Predictions of a model fitted to DFT for possibly hypothetical materials (not calculations).

ML-r2SCAN+U run on VLu3O7 [P21/c], at 300 K finished: isotopically pure lattice thermal conductivity = 2.09 W/(m K)
ML-r2SCAN+rVV10 run on USe2O9 [P-1] finished: mean lattice thermal conductivity with one isotope of each element at 300 K by the Boltzmann equation in r2SCAN = 1.58 W/(m K)
ML-r2SCAN+rVV10 run on GaCdSbS [R3m], at 300 K finished: isotopically pure lattice thermal conductivity = 12.7 W/(m K)
ML-DFT (r2SCAN) run on CrPbTeO6 [C2], at 300 K finished: isotopically pure lattice thermal conductivity = 3.6 W/(m K)
ML-DFT (r2SCAN) run on PtMgO3 [R3c], at 300 K finished: isotopically pure lattice thermal conductivity = 40 W/(m K)
ML-r2SCAN+rVV10 run on In3TlTe4 [I422], at 300 K finished: isotopically pure lattice thermal conductivity = 0.53 W/(m K)
ML-DFT (r2SCAN) run on CdBe2Se3 [Pcca] finished: mean lattice thermal conductivity with one isotope of each element at 300 K by the Boltzmann equation in r2SCAN = 6.3 W/(m K)
ML-r2SCAN+rVV10 run on ordered GaSb0.25As0.75 [P-43m] finished: mean lattice thermal conductivity with one isotope of each element at 300 K by the Boltzmann equation in r2SCAN = 30.5 W/(m K)
ML-r2SCAN+rVV10 run on ordered HfSe1.5Te0.5 [P-3m1], at 300 K finished: isotopically pure lattice thermal conductivity = 5.5 W/(m K)
ML-DFT (r2SCAN) run on Ca3Na3K3As2P2 [P21/m] finished: mean lattice thermal conductivity with one isotope of each element at 300 K by the Boltzmann equation in r2SCAN = 1.04 W/(m K)
ML-DFT (r2SCAN) run on In2SnZnCs4Te2 [C2] finished: mean lattice thermal conductivity with one isotope of each element at 300 K by the Boltzmann equation in r2SCAN = 0.307 W/(m K)
ML-DFT (r2SCAN) run on Ba16DyEr7Sb8O48 [P21/c], at 300 K finished: isotopically pure lattice thermal conductivity = 1.92 W/(m K)
ML-DFT (r2SCAN) run on W2MgO7 [Immm], at 300 K finished: isotopically pure lattice thermal conductivity = 6.3 W/(m K)
ML-r2SCAN+rVV10 run on SrBrCl [P21/m], at 300 K finished: isotopically pure lattice thermal conductivity = 1.72 W/(m K)
ML-DFT (r2SCAN) run on Pb5In6Li2O20 [Imma] finished: mean lattice thermal conductivity with one isotope of each element at 300 K by the Boltzmann equation in r2SCAN = 3.9 W/(m K)
ML-r2SCAN+rVV10 run on Na3AlSb2 [Ibam], at 300 K finished: isotopically pure lattice thermal conductivity = 0.96 W/(m K)